* GaAl3SiSe4 (P-3m1): ML-HSE06+D3 predicted band gap 1.8 eV
* MoDyO4F (P21/c): ML-HSE06 hybrid DFT (remark: 4f levels left out) predicted band gap 5.3 eV
* Rb6WO6 (R-3): ML-HSE06 hybrid DFT predicted band gap 3.6 eV
* BiRh3S8 (P21): ML-HSE06 hybrid DFT predicted band gap 1.0 eV
* Au2BaGeSe3S (P1): ML-HSE06 hybrid DFT predicted band gap 1.2 eV
* Cu3YbAs4O12 (R3m): ML-HSE06 hybrid DFT predicted band gap 0.9 eV
* Zn20Sc3Si6 (I4/mmm): ML-HSE06 hybrid DFT predicted band gap 0.0 eV
* rubidium pentafluoroaluminate (Pnma): ML-HSE06 hybrid DFT predicted band gap 9.1 eV